Surrogate-model predictions

With ML-predicted r²SCAN+rVV10, we obtain for P63mc CdBr2(0001) [4H polytype] on I4/mmm Ba2ZrO4(001) a work of separation of 0.27 J/m2. Calculations on P63/mmc WB2(10-12) on Pm-3m ScAl3(111) with ML-predicted r²SCAN+rVV10 yield a work of separation of 3.24 J/m2. With ML-predicted r²SCAN+rVV10, we obtain for a MoSi2-type TaNi$_{2}$(001)/hexagonal WN(10$\bar{1}$0) junction a work of separation of 3.12 J/m2. Calculations on a tetragonal CoPt(100)/tetragonal AgInSe$_{2}$(110) junction with ML-predicted r²SCAN+rVV10 (remark: this method failed a lab check: work of separation) yield a work of separation of 1.88 J/m2. Calculations on a monoclinic InNbO$_{4}$(010)/trigonal Hf$_{2}$N$_{2}$S(01$\bar{1}$1) junction with ML-predicted r²SCAN+rVV10 yield a work of separation of 1.3 J/m2. Calculations on an α-Al(111)/rhombohedral MgB$_{9}$N(0001) junction with ML-predicted r²SCAN+rVV10 (remark: this method failed a lab check: work of separation) yield a work of separation of 2.45 J/m2. Calculations on a trigonal Pr$_{2}$O$_{2}$Se(0001)/tetragonal BaTiO$_{3}$(100) junction with ML-predicted r²SCAN+rVV10 yield a work of separation of 1.43 J/m2. With ML-predicted r²SCAN+rVV10, we obtain for a cubic HfW$_{2}$(100)/orthorhombic Cr$_{3}$C$_{2}$(001) junction a work of separation of 5.5 J/m2. With ML-predicted r²SCAN+rVV10, we obtain for a tetragonal Ga$_{2}$Te$_{5}$(100)/chalcopyrite CaGeN$_{2}$(110) junction a work of separation of 0.61 J/m2. Calculations on P63mc ZnO(10-10) on Pna21 MgSiN2(100) with ML-predicted r²SCAN+rVV10 yield a work of separation of 3.6 J/m2. With ML-predicted r²SCAN+rVV10, we obtain for a C15 MgCu$_{2}$(110)/pyrite-type PdAs$_{2}$(110) junction a work of separation of 2.32 J/m2. Calculations on a tetragonal MnPd(110)/hexagonal MoSe$_{2}$(0001) junction with ML-predicted r²SCAN+rVV10 (remark: this method failed a lab check: work of separation) yield a work of separation of 0.96 J/m2. Calculations on RuAl(110) on TiSi-ended Ti5Si3(10−11) (Mn5Si3 structure) with ML-predicted r²SCAN+rVV10 (remark: this method has passed no lab check, and failed one on pairs that react) yield a work of separation of 3.67 J/m2. With ML-predicted r²SCAN+rVV10, we obtain for a cubic BaNbO$_{3}$(110)/cubic antiperovskite Ca$_{3}$PN(110) junction (remark: this method failed a lab check: work of separation) a work of separation of 0.71 J/m2. With ML-predicted r²SCAN+rVV10, we obtain for a pyrite-type PdAs$_{2}$(110)/orthorhombic CrB(021) junction a work of separation of 3.11 J/m2. Calculations on Cmcm NiB(111) on P63/mmc RhTe(10-10) with ML-predicted r²SCAN+rVV10 yield a work of separation of 0.82 J/m2. Calculations on P63/mmc Hf2S(0001) on C2/c BiVO4(11-1) with ML-predicted r²SCAN+rVV10 (remark: this method failed a lab check: work of separation) yield a work of separation of 3.46 J/m2. With ML-predicted r²SCAN+rVV10, we obtain for P4/mmm CuAu(101) on Fd-3m LiZn(110) a work of separation of 2.76 J/m2. With ML-predicted r²SCAN+rVV10, we obtain for a cubic YB$_{12}$(110)/monoclinic Bi$_{2}$O$_{3}$(010) junction (remark: this method failed a lab check: work of separation) a work of separation of 1.32 J/m2. Calculations on Pm-3m HfRu(111) on Fd-3m C(111) with ML-predicted r²SCAN+rVV10 (remark: this method failed a lab check: work of separation) yield a work of separation of 6.29 J/m2. Calculations on Cmcm HfGe2(010) on I4/mmm TiAl3(101) with ML-predicted r²SCAN+rVV10 yield a work of separation of 2.8 J/m2. Calculations on Pm-3m ScAl3(100) on I4/mcm Mo2B(001) with ML-predicted r²SCAN+rVV10 yield a work of separation of 4.59 J/m2. Calculations on Pm-3m ScPd3(100) on C2/c SrAl4O7(110) with ML-predicted r²SCAN+rVV10 (remark: this method failed a lab check: work of separation) yield a work of separation of 1.92 J/m2. With ML-predicted r²SCAN+rVV10, we obtain for a tetragonal Ni$_{2}$B(101)/cubic MgS(100) junction (remark: this method failed a lab check: work of separation) a work of separation of 1.23 J/m2. With ML-predicted r²SCAN+rVV10, we obtain for an α-Al(110)/PbFCl-type LaSF(101) junction (remark: this method failed a lab check: work of separation) a work of separation of 0.83 J/m2. With ML-predicted r²SCAN+rVV10, we obtain for Fm-3m Rb2Se(110) on F-43m BAs(110) a work of separation of 0.64 J/m2. With ML-predicted r²SCAN+rVV10, we obtain for a cubic MgAg(111)/cubic ScB$_{12}$(111) junction a work of separation of 2.84 J/m2. With ML-predicted r²SCAN+rVV10, we obtain for an orthorhombic Si$_{2}$N$_{2}$O(010)/orthorhombic Ca$_{2}$Ge(100) junction a work of separation of 2.5 J/m2. With ML-predicted r²SCAN+rVV10, we obtain for an α-Al(110)/tetragonal YSi$_{2}$(001) junction a work of separation of 1.91 J/m2. Calculations on Pnma NiGe(001) on Cmcm ZrSi(010) with ML-predicted r²SCAN+rVV10 yield a work of separation of 2.34 J/m2. With ML-predicted r²SCAN+rVV10, we obtain for P4/mmm TaRu(111) on P63/mmc ZrNi3(10-10) a work of separation of 4.63 J/m2. With ML-predicted r²SCAN+rVV10, we obtain for a cubic BaMoO$_{3}$(110)/cubic ZrO$_{2}$(110) junction (remark: this method failed a lab check: work of separation) a work of separation of 1.96 J/m2.